Learned estimates of DFT results for possibly hypothetical materials (not first-principles results).

When Ca2Zr3S8 (space group C2/m) (at 300 K) is calculated with ML-r²SCAN, the frequency below which phonons contribute 90% of κ<sub>L</sub> is 121 cm^-1.
When Ba2AsCl (space group R-3m) (at 300 K) is calculated with ML-r²SCAN+rVV10, the frequency below which phonons contribute 90% of κ<sub>L</sub> is 97 cm^-1.
When monoclinic SmTiAgGePbO<sub>8</sub> (space group P2/c) (300 K) is calculated with ML-r²SCAN, the frequency below which phonons contribute 90% of κ<sub>L</sub> is 288 cm^-1.
When orthorhombic Cs<sub>2</sub>AgNbS<sub>4</sub> (space group Fddd) (300 K) is calculated with ML-r²SCAN+rVV10, the frequency below which phonons contribute 90% of κ<sub>L</sub> is 98 cm^-1.
We ran ML-r²SCAN on cubic Sr<sub>6</sub>ZrO<sub>8</sub> (space group Fm-3m) (300 K) and found that its frequency below which phonons contribute 90% of κ<sub>L</sub> is 152 cm^-1.
When triclinic Na<sub>8</sub>Sr<sub>2</sub>GaSiSb<sub>5</sub> (space group P-1) (300 K) is calculated with ML-r²SCAN+rVV10, the frequency below which phonons contribute 90% of κ<sub>L</sub> is 86 cm^-1.
We ran ML-r²SCAN on rhombohedral Hg<sub>3</sub>Y<sub>4</sub>O<sub>9</sub> (space group R3) (300 K) and found that its frequency below which phonons contribute 90% of κ<sub>L</sub> is 138 cm^-1.
When triclinic Mg<sub>2</sub>Nb<sub>2</sub>O<sub>7</sub> (space group P-1) (300 K) is calculated with ML-r²SCAN, the frequency below which phonons contribute 90% of κ<sub>L</sub> is 303 cm^-1.
When orthorhombic Mg<sub>2</sub>InPN<sub>4</sub> (space group Pmn2<sub>1</sub>) (300 K) is calculated with ML-r²SCAN+rVV10, the frequency below which phonons contribute 90% of κ<sub>L</sub> is 163 cm^-1.
When cubic Sr<sub>4</sub>Ca<sub>2</sub>Ge<sub>3</sub> (space group Fm-3m) (300 K) is calculated with ML-r²SCAN, the frequency below which phonons contribute 90% of κ<sub>L</sub> is 119 cm^-1.
We ran ML-r²SCAN+rVV10 on ScZnAsS (space group P-62m) (at 300 K) and found that its frequency below which phonons contribute 90% of κ<sub>L</sub> is 153 cm^-1.
We ran ML-r²SCAN on orthorhombic CuCaPbO<sub>4</sub> (space group Imma) (300 K) and found that its frequency below which phonons contribute 90% of κ<sub>L</sub> is 160 cm^-1.
We ran ML-r²SCAN on rhombohedral RbMg<sub>4</sub>Sb<sub>3</sub>O<sub>12</sub> (space group R3) (300 K) and found that its frequency below which phonons contribute 90% of κ<sub>L</sub> is 154 cm^-1.
We ran ML-r²SCAN+U on triclinic BaWP<sub>2</sub>O<sub>7</sub> (space group P-1) (300 K) and found that its frequency below which phonons contribute 90% of κ<sub>L</sub> is 221 cm^-1.
When triclinic RbV<sub>2</sub>ZnF<sub>8</sub> (space group P1) (300 K) is calculated with ML-r²SCAN+U, the frequency below which phonons contribute 90% of κ<sub>L</sub> is 222 cm^-1.
We ran ML-r²SCAN+rVV10 on trigonal Mg<sub>5</sub>In<sub>2</sub>S<sub>8</sub> (space group P-3m1) (300 K) and found that its frequency below which phonons contribute 90% of κ<sub>L</sub> is 159 cm^-1.
When orthorhombic Cd<sub>3</sub>C<sub>2</sub>O<sub>7</sub> (space group Cmc2<sub>1</sub>) (300 K) is calculated with ML-r²SCAN, the frequency below which phonons contribute 90% of κ<sub>L</sub> is 143 cm^-1.
When orthorhombic Cu<sub>2</sub>MgO<sub>3</sub> (space group Pmmn) (300 K) is calculated with ML-r²SCAN, the frequency below which phonons contribute 90% of κ<sub>L</sub> is 229 cm^-1.
We ran ML-r²SCAN+U on triclinic PdVF<sub>6</sub> (space group P-1) (300 K) and found that its frequency below which phonons contribute 90% of κ<sub>L</sub> is 172 cm^-1.
When monoclinic SrAs<sub>2</sub>O<sub>6</sub> (space group C2/c) (300 K) is calculated with ML-r²SCAN, the frequency below which phonons contribute 90% of κ<sub>L</sub> is 327 cm^-1.
We ran ML-r²SCAN on triclinic PtSi<sub>3</sub>P<sub>2</sub> (space group P1) (300 K) and found that its frequency below which phonons contribute 90% of κ<sub>L</sub> is 114 cm^-1.
We ran ML-r²SCAN+rVV10 on rhombohedral AlGeTe (space group R-3m) (300 K) and found that its frequency below which phonons contribute 90% of κ<sub>L</sub> is 98 cm^-1.
When tetragonal TlLaMo<sub>2</sub>O<sub>8</sub> (space group P4/nnc) (300 K) is calculated with ML-r²SCAN, the frequency below which phonons contribute 90% of κ<sub>L</sub> is 339 cm^-1.
We ran ML-r²SCAN+rVV10 on CsTmSiS4 (space group P212121) (at 300 K) and found that its frequency below which phonons contribute 90% of κ<sub>L</sub> is 132 cm^-1.